ML estimates for materials that may not exist:

| Formula | Symmetry | Theory | Bulk elastic modulus [GPa] |
|---|---|---|---|
| AuCu6Zn2 | C2/m, monoclinic | ML-DFT-r2SCAN | 149 |
| In2YZn3 | P4/mmm, tetragonal | ML-DFT-r2SCAN | 70 |
| La6TeSn2 | P-62m | ML-DFT-r2SCAN | 45.9 |
| RhSiS3 | P-31m | ML-DFT-r2SCAN | 31.1 |
| Be15Hf7 | Pnma, orthorhombic | ML-DFT-r2SCAN | 125 |
| Ir2NiPr | Cmcm, orthorhombic | ML-DFT-r2SCAN | 181 |
| AlMg4O16Ti7 | P-1, triclinic | ML-r²SCAN+U | 171 |
| Ti2Ni2GaBi | I-42d | ML-DFT-r2SCAN | 130 |